A fitted model's guesses (not simulated directly)

With ML-DFT-r2SCAN, we obtain for NaThTaTeO8 [P4/nmm] an effective hole mass of 2.85 mₑ.
Calculations on Ba$_2$Ca$_7$La$_6$As$_4$Ir$_3$O$_{34}$ [P$\bar{1}$] with ML-DFT-r2SCAN yield an effective hole mass of 9.2 mₑ.
Calculations on C$_{15}$H$_{15}$N$_3$O$_5$Zn [P4/nmm] with ML-r2SCAN+rVV10 yield an effective hole mass of 6.5 mₑ.
With ML-r2SCAN+rVV10, we obtain for PtCs$_2$S$_2$ [Ibam] an effective hole mass of 1.48 mₑ.